# Learned estimates of DFT results for real and hypothetical materials (not calculations)

SnLu6Sr6K8Te7O42 (space group R-3, rhombohedral) was studied in ML-r2SCAN, quasi-harmonic to first order, where its r²SCAN orientation-averaged coefficient of linear thermal expansion at 300 K equals 8.3 ppm/K.

The point defect Mg_Cu in ZnCu2GeSe4 (space group I-42m, tetragonal) was studied in ML-r2SCAN with HSE06 band edges (remark: further charges may be stable), where its E(0/+) - E_VBM equals 0.80 eV.

cubic SrSe(100) covered by cubic CaSe(100) was studied in ML-r2SCAN+rVV10 (remark: this method failed a lab check), where its work of separation (WoS) equals 0.66 J m⁻².

Within ML-r2SCAN+rVV10, amorphous Sb0.27Te0.52Se0.21 (remark: a learned potential made the glass) is found to have a formation energy of -0.02 eV/atom.

amorphous Si49Al25La16Ta10 oxide was studied in ML-r2SCAN+rVV10 (remark: a learned potential made the glass), where its formation energy equals -3.17 eV/atom.

Within ML-HSE, Mo2Sr3O9 (space group C2/c, monoclinic) is found to have a static relative permittivity of 49.1.

Within ML-r2SCAN+rVV10, SbS2H (space group Pnma, orthorhombic) is found to have a me* of 0.47 m₀.

Within ML-r²SCAN, the (110) surface of Zn2SiO4 (space group I-42d) is found to have an ionisation energy of 7.69 eV.

Within ML-HSE, a (110)-oriented NbLi3O4 surface (space group I-43m, cubic) (from the bulk band edges) is found to have an ionisation energy of 7.38 eV.

Within ML-r2SCAN with HSE06's shift, amorphous Al0.5Si0.25Y0.25O1.625 (remark: a learned potential made the glass; this method failed a lab check) is found to have a predicted Tauc band gap of 6.15 eV.

Within ML-r²SCAN, Ag8Na16AsP7S32 (space group Pc, monoclinic) is found to have a static relative permittivity of 9.5.

a (10-13)-oriented Mo6CaS8 surface (space group P-6c2, hexagonal) was studied in ML-r²SCAN, where its γ_surf equals 0.58 J m⁻².

Li3GeV2O6 (space group P4/nmm, tetragonal) was studied in ML-r²SCAN, where its predicted bandgap energy equals 0.00 eV.

Within ML-r2SCAN+rVV10 on a learned potential's paths, interstitial magnesium diffusion in Bi2Mg16Te16Se3 (space group Cm, monoclinic) (ion charge: 2, path: the easiest) is found to have a diffusion energy barrier of 0.76 eV.

Within ML-HSE, Tl3La3Ca5I3Br18Cl (space group P-3m1, trigonal) is found to have a predicted bandgap energy of 4.28 eV.

the interface between Ir(001) and Nb-ended Nb2AlC(0001) (211 MAX type) was studied in ML-r2SCAN+rVV10 (remark: this method failed a lab check), where its interfacial cleavage energy equals 6.59 J m⁻².